About these data: all values are estimated by a machine-learned model of the named method and are neither calculated nor measured. Some random noise has been added.

ML-HSE06 predicts the neutral complex binding energy for a single C atom replacing Ga as a nearest neighbour of a single Sb atom replacing As in zinc-blende GaAs to be 0.7 eV.
Turning to the Zr-on-B substitution and the S interstitial side by side in BN (F-43m), the ML-HSE06 binding energy (drop in energy from two distant neutral defects to one neutral pair) amounts to 4.5 eV.
If ML-HSE06 is used for substitutional S on the C site paired with Br occupying one C site at nearest-neighbour distance in 4H-SiC, the resulting pairing energy (isolated neutral defects minus neutral pair, positive if bound) is 0.3 eV.
Question: For C substituting for Hf and the Zr_i defect on neighbouring sites in hafnon, HfSiO4 (remark: all defects neutral), what is the binding energy in ML-HSE06? Answer: 7.3 eV.
Turning to Ag at a site normally held by C immediately neighbouring Sb at a site normally held by C in diamond, the ML-HSE06 neutral-pair binding energy amounts to about 2.32 eV.
Next is the 1NN complex of Zr at an interstitial site with interstitial W in AlN (remark: all defects neutral), where ML-HSE06 puts the defect-defect binding energy at 2.4 eV.
For the nearest-neighbour configuration of the Mg_Al substitutional defect and interstitial Ta in wurtzite AlN (remark: all defects neutral), ML-HSE06 gives the defect-defect binding energy as 6.2 eV.
ML-HSE06 pair dissociation energy (energy needed to split the neutral pair into isolated neutral defects) for one S atom in an interstitial position adjacent to an interstitial Pd atom in zinc-blende ZnTe: 2.0 eV.
The ML-HSE06 result for the binding energy (neutral pair relative to its separate neutral parts, positive if bound) of a pair of adjacent defects in 3C-SiC comprising Mo at an interstitial site and one B atom in an interstitial position is 2.41 eV.
Result for Zr at an interstitial site paired with one H atom in an interstitial position at nearest-neighbour distance in zinc-blende CdTe (remark: all defects neutral), ML-HSE06 level, defect-pair binding energy: 1.88 eV.
The ML-HSE06 data give the neutral complex binding energy for the nearest-neighbour pair of the Mn_i defect and Si substituting for S in bulk 2H-WS2 as 2.2 eV.
